Estimates, from a fitted model

Columns: ML-estimated lattice constant [Å]; ML-estimated melting point [kelvin]; ML-estimated linear thermal expansion coefficient [10⁻⁶/K]; ML-estimated volume per atom [Å^3]
Rb₃P (P6₃/mmc) 6.09, 870, 40, 41.0
SrTi0.92Zr0.08O3 (Pm-3m) 3.96, 2251, 10, 12.01
CeCa₄O (P6/mmm) 6.6, 1242, 19, 32.0
Ca₃Al₂Si₆O₁₈ (P6/mcc) 8.5, 1826, 5.1, 12.14
K₄Cl₂O (I4/mmm) 5.04, 872, 30, 28.7
Zr₁.₆Ni₂Sn₁.₄ (P4₂/mnm) 7.0, 1678, 11, 16.96
ZrGeAs (P4/nmm) 3.75, 1708, 11, 18.55
Ti0.942B1.902Au0.0156Mo0.1404 (P63/mmc) 3.49, 2976, 7.1, 8.96
YGa₃ (Pm3̄m) 4.31, 1279, 18, 19.20
Dy0.14Tm0.86Al2 (Fd-3m) 8.0, 1705, 13, 19.92
BaFe2As0.46P1.54 (I4/mmm) 3.91, 1660, 12, 18.62
ordered Ba₀.₅Sr₀.₅Sb (P6̄2m) 9.0, 1439, 16, 38.5
Ba₂Cu₂AsSe (P6̄m2) 4.44, 1465, 15, 25.5
Hg₀.₇₆Ca₀.₁₉Ba₂RbO₄.₀₀₇ (P4/mmm) 5.07, 1409, 16, 20.3
NiPF6 (P-4c2) 5.53, 637, 22, 12.57
TmAs₂Au (P4/nmm) 3.91, 1298, 14, 19.63
Mn₃Cu₀.₇₅B₀.₂₅N₀.₉₁ (Pm3̄m) 4.01, 1391, 13, 11.41
Sm₂Cd₃Cu₉P₇ (P6̄) 9.4, 1292, 15, 16.13
K₉H₉Cu₃S₃O₁₆F₁₈ (R3̄) 8.6, 558, 26, 13.59
CdPtSe (P3̄m1) 5.26, 1236, 12, 19.83
antiperovskite ZnCo₃C 3.64, 1351, 10, 10.51
La1.23Sr0.77MnO4 (I4/mmm) 4.02, 2032, 12, 13.61
P₄Ga₃Pd₉ (P6̄2c) 9.7, 1158, 13, 14.79
Sr2Ca2Nb2O (I4/mmm) 5.39, 1225, 17, 27.3
Li₇Al₁₃ (R3̄m) 6.5, 965, 21, 17.27
Nd3Mg0.5Sn0.8Si0.2S7 (P63) 10.5, 1538, 11, 22.8
SrGa₃Pd₂ (P6/mmm) 6.8, 1287, 15, 18.74
KMn6Al3Te2H42O38 (R-3) 10.3, 680, 19, 8.85
TlTe₂B (R3̄m) 8.6, 869, 16, 27.1
Pd₂Br (P6̄2m) 6.8, 1017, 19, 18.64
Ti₀.₉₂Ta₀.₀₈ (P6/mmm) 6.8, 1758, 9, 17.50
C3GdH3O6 (R3m) 10.0, 771, 17, 10.18